Approximate values: calculated results with some random noise added.

Our approximate r2SCAN (VASP, relaxed) estimate of the shift of the electron barrier for Ga for Si in plane 3 (site 1, with 4 Si as neighbours) at a contact of amorphous Ti0.33Si0.67 on Si, sample 2 is about 0.56 eV.
Density functional theory with approximate r2SCAN (VASP, relaxed, k points: 4) puts the shift of the electron barrier for the arsenic impurity occupying germanium site 3 in plane 2, surrounded by 1 Ge and 3 Si, at an amorphous Ti0.33(Si,Ge)0.67 contact on Si0.5Ge0.5 (sample 3) at -0.47 eV.
Method: approximate HSE06 with spin–orbit coupling; property: shift of the electron barrier; structure: the Sn dopant occupying Si site 4 in plane 1 of an amorphous Ti0.50Si0.50 contact to Si (4 Ti and 3 Si nearest neighbors, sample 1); value: 0.0 eV.
If you need the shift of the electron barrier for the As dopant occupying Si site 1 in plane 1 of an amorphous Ti0.50Si0.50 contact to Si (3 Ti and 3 Si nearest neighbors, sample 11), approximate r2SCAN (VASP, relaxed) gives about -0.1 eV.
Going by approximate HSE06 with spin–orbit coupling, the shift of the electron barrier for Al for Si in plane 2 (site 3, with 4 Si as neighbours) at a contact of amorphous Ti0.50Si0.50 on Si, wide sample 6 should be about 0.19 eV.
With exchange and correlation described by approximate r2SCAN (VASP, relaxed), the shift of the electron barrier for P for Si in plane 2 (site 1, with 1 Ti and 4 Si as neighbours) at a contact of amorphous Ti0.50Si0.50 on Si, sample 7 is about -0.11 eV.
The value we adopt for the approximate r2SCAN (VASP, relaxed, k points: 4) shift of the electron barrier of substitutional As on Si site 2 (1 Ge and 3 Si neighbors) in layer 4 of the a-Ti0.50(Si,Ge)0.50/Si0.5Ge0.5 interface (sample 9) is -0.5 eV.
As for silicon contacted by amorphous Zr0.50Si0.50 (sample 3) with Ga in place of Si at site 1 of plane 3 (4 neighboring Si atoms), the shift of the electron barrier with approximate HSE06 with spin–orbit coupling comes out at about 0.56 eV.
As for a-Ti0.50(Si,Ge)0.50/Si0.5Ge0.5 contact sample 17 with P incorporated on Ge site 3 (layer 1, neighbouring atoms: 1 Ti, 2 Ge, 2 Si), the shift of the electron barrier with approximate HSE06 with spin–orbit coupling comes out at about -0.16 eV.
Method: approximate HSE06 with spin–orbit coupling; property: shift of the electron barrier; structure: wide sample 3 of the Si0.5Ge0.5/amorphous Ti0.50(Si,Ge)0.50 interface with Se in place of Si at site 3 of layer 4 (surrounded by 2 Ge and 2 Si); value: -0.58 eV.
For the shift of the electron barrier of In_Si at the a-Ti0.50Si0.50/Si interface (wide sample 4, layer 1, site 5, nearest neighbors: 3 Ti, 2 Si), approximate HSE06 with spin–orbit coupling yields about 0.23 eV.
Q: What is the approximate r2SCAN (Ansatz, on VASP's structure) shift of the electron barrier for Ga for Si in plane 2 (site 2, with 1 Ti and 4 Si as neighbours) at a contact of amorphous Ti0.50Si0.50 on Si, sample 7? A: 0.17 eV.
Next is sulfur in place of silicon on the film side of the interface between amorphous Ti0.50(Si,Ge)0.50 and the underlying Si0.5Ge0.5 (site 1, surrounded by 4 Ti and 3 Si, sample 4), where approximate r2SCAN (VASP, relaxed) puts the shift of the electron barrier at 0.3 eV.
With the approximate HSE06 (Ansatz, unrelaxed, spin orbit: False) functional, the shift of the electron barrier for silicon contacted by amorphous Ti0.50Si0.50 (sample 17) with Sb in place of Si at site 1 of plane 3 (4 neighboring Si atoms) works out to about -0.5 eV.
